{"compound": "Co(CO3)(O2)", "space_group": "P1, triclinic", "method": "ML-r2SCAN+U+rVV10", "separation of the two highest valence bands in the VBM spin channel [eV]": 0.094}
{"compound": "TaIn4Sb3O16", "space_group": "Pnc2, orthorhombic", "system": "T = 300 K", "method": "ML-DFT-r2SCAN", "lattice part of the thermal conductivity along c [W/m·K]": 11.6}
{"compound": "SbOP5", "space_group": "P-1, triclinic", "method": "ML-r2SCAN+rVV10", "elastic tensor component C13 [GPa]": 12}
{"compound": "Y2CuPt", "space_group": "Fm-3m", "method": "ML-DFT-r2SCAN", "spin polarization of the density of states at the Fermi level [%]": -1}
{"compound": "Ba4Zn2P3N", "space_group": "I4/mmm, tetragonal", "method": "ML-DFT-r2SCAN", "elastic tensor component C33 [GPa]": 90}
{"compound": "Y4Pu2Ge6Se3N3", "space_group": "Pmm2, orthorhombic", "method": "ML-DFT-r2SCAN", "V/N [Å³/atom]": 20.0}
{"compound": "Ca12V7WO32", "space_group": "P1, triclinic", "method": "ML-r2SCAN with spin–orbit coupling", "electronic band gap at the r2SCAN+SOC level [eV]": 0.97}
{"compound": "CaIrFeGa", "space_group": "R3m, rhombohedral", "method": "ML-DFT-r2SCAN", "atomisation energy per atom including spin-orbit effects [eV per atom]": 4.34}